Surrogate-model predictions

According to surrogate r2SCAN+rVV10, PdHg(101)/V₃Sn(110) has an interface separation energy of 3.4 J m-2.
At the surrogate r2SCAN+rVV10 level, Pt(111)/FeBO₃(0001) (remark: this method failed a lab check: work of separation) shows an interface separation energy of 1.1 J m-2.
At the surrogate r2SCAN+rVV10 level, SrCaGe(100)/Cs₂P₃(001) shows an interface separation energy of 0.5 J m-2.
According to surrogate r2SCAN+rVV10, NiSb(101̄0)/PdHg(101) has an interface separation energy of 1.6 J m-2.
According to surrogate r2SCAN+rVV10, Cmcm ScGe2(021) on Fm-3m Ag(111) has an interface separation energy of 1.9 J m-2.
At the surrogate r2SCAN+rVV10 level, P63/mmc Ti(0001) on Pm-3m VTc(111) shows an interface separation energy of 5.3 J m-2.
According to surrogate r2SCAN+rVV10, P6/mmm VB2(10-11) on Fdd2 PdF4(110) (remark: this method failed a lab check: work of separation) has an interface separation energy of 3.6 J m-2.
According to surrogate r2SCAN+rVV10, P-3m1 ZrTe2(0001) on Fm-3m Pd(110) has an interface separation energy of 1.7 J m-2.
At the surrogate r2SCAN+rVV10 level, ThSe(100)/Ir₂P(110) shows an interface separation energy of 2.8 J m-2.
At the surrogate r2SCAN+rVV10 level, P63/mmc MnSb(10-10) on P-6m2 NbN(10-10) shows an interface separation energy of 1.5 J m-2.
According to surrogate r2SCAN+rVV10, Ru₄Si₃(010)/TaN(101̄0) (P6̄2m) has an interface separation energy of 3.7 J m-2.
At the surrogate r2SCAN+rVV10 level, P6/mmm SrPd5(10-10) on Fm-3m LiBr(100) (remark: this method failed a lab check: work of separation) shows an interface separation energy of 0.6 J m-2.